Estimates for ideal, clean interfaces

With estimated r²SCAN+rVV10, we obtain for a film of hexagonal Ru7B3(0001) on orthorhombic AgCu2PS4(010) (remark: this method failed a lab check: work of separation) a work of separation of 2.46 J/m².
Calculations on a film of orthorhombic ZrPtGe(100) on cubic CdF2(110) with estimated r²SCAN+rVV10 (remark: this method failed a lab check: work of separation) yield a work of separation of 2.94 J/m².